a-Ge42Ga7Se51; an ML model of a learned potential; ρ: 4.69 g/cc
amorphous 64TiO2–22SrO–14SiO2 (mol%); an ML model of a learned potential; ρ: 4.11 g/cc
amorphous Ge31Te39Ga30; an ML model of a learned potential; ρ: 5.10 g/cc
amorphous Sb22Ga9Se69; an ML model of a learned potential; ρ: 4.99 g/cc
a-As20S80; an ML model of a learned potential; ρ: 2.45 g/cc
amorphous Si41Al32La27 oxide; an ML model of a learned potential; ρ: 3.69 g/cc
amorphous Si47La35Ta18 oxide; an ML model of a learned potential; ρ: 4.86 g/cc
a-Sb19Ge5Te57Se19; an ML model of a learned potential; ρ: 5.60 g/cc
amorphous 65.8SiO2–18.1Al2O3–16.1Y2O3 (mol%); an ML model of a learned potential; ρ: 3.12 g/cc
amorphous 46.2La2O3–21.8Al2O3–31.9SiO2 (mol%); an ML model of a learned potential; ρ: 4.90 g/cc
amorphous Ge27Te63S10; an ML model of a learned potential; ρ: 5.02 g/cc
amorphous Ge26As27Ga47; an ML model of a learned potential; ρ: 4.86 g/cc
amorphous 80.2SiO2–19.8Y2O3 (mol%); an ML model of a learned potential; ρ: 3.21 g/cc
amorphous 73.4SiO2–26.6Sc2O3 (mol%); an ML model of a learned potential; ρ: 2.80 g/cc
amorphous Mg54Al34As12 oxide; an ML model of a learned potential; ρ: 3.09 g/cc
amorphous Ge25Se57S18; an ML model of a learned potential; ρ: 3.54 g/cc
amorphous 67Al2O3–33Ta2O5 (mol%); an ML model of a learned potential; ρ: 4.91 g/cc
a-Ge23Si24Sb11S21Te21; an ML model of a learned potential; ρ: 4.00 g/cc
a-Ge12As21Si5Te49Se13; an ML model of a learned potential; ρ: 4.90 g/cc
amorphous 85.7SiO2–10.9La2O3–3.4Y2O3 (mol%); an ML model of a learned potential; ρ: 3.18 g/cc
amorphous 78.8SiO2–17.6La2O3–3.6Ta2O5 (mol%); an ML model of a learned potential; ρ: 3.82 g/cc
amorphous Si37Ga10S33Se20; an ML model of a learned potential; ρ: 2.73 g/cc
a-Si0.62La0.33Ta0.05O1.495N0.243; an ML model of a learned potential; ρ: 4.21 g/cc
amorphous Si57Al31Ti12 oxide; an ML model of a learned potential; ρ: 2.43 g/cc
amorphous 51.1SiO2–40.2SrO–8.7Al2O3 (mol%); an ML model of a learned potential; ρ: 3.28 g/cc
amorphous 92SiO2–8MgO (mol%); an ML model of a learned potential; ρ: 2.22 g/cc
a-Y0.53Si0.47O1.417N0.212; an ML model of a learned potential; ρ: 4.07 g/cc
amorphous Sb76Sc24 oxynitride with 38% N; an ML model of a learned potential; ρ: 5.01 g/cc
a-Ge29As8S63; an ML model of a learned potential; ρ: 2.68 g/cc
amorphous Sb89Al11 oxynitride with 6% N; an ML model of a learned potential; ρ: 4.65 g/cc
a-As13Te76Se11; an ML model of a learned potential; ρ: 5.55 g/cc
glassy Si–Ta–Zn–O–N (16.3 at.% Si, 11.1 at.% Ta, 9.6 at.% Zn, 48.4 at.% O and 14.5 at.% N); an ML model of a learned potential; ρ: 4.74 g/cc